| Formula | Space group | System | Theory | Remark | Result |
|---|---|---|---|---|---|
| melt-quenched amorphous Ti-Zr-O (cation ratio Ti:Zr = 75:25) | - | - | ML-r²SCAN | a learned potential made the glass | total dielectric constant (electronic + ionic) 29.6 |
| KNO2 | P21/c | - | ML-HSE06 | - | predicted band gap 4.44 eV |
| melt-quenched amorphous SiCaAlON (29.8 at.% Si, 9 at.% Ca, 2 at.% Al, 34.3 at.% O and 24.9 at.% N) | - | - | ML-r²SCAN+rVV10 | a learned potential made the glass | formation energy -2.25 eV per atom |
| CrPd₂Pt₂ | R-3m | - | ML-r²SCAN | - | ω_p 4.83 eV |
| copper containing dissolved manganese at 450 kelvin | - | - | ML-r²SCAN | - | grain boundary segregation free energy -0.24 eV |
| Zr₂FeAl₃ | P4/mmm | (Fe_Zr + Zr_Fe) defect complex, charge: 0 | ML-r²SCAN | - | site-exchange energy for two neighboring atoms 1.66 eV |
| KLuTe₂ | R-3m | - | ML-GW (G0W0@r²SCAN) | - | predicted band gap 2.69 eV |
| CoRh₂O₄ | P2₁/m | - | ML-r²SCAN+U | - | enthalpy of formation -1.00 eV per atom |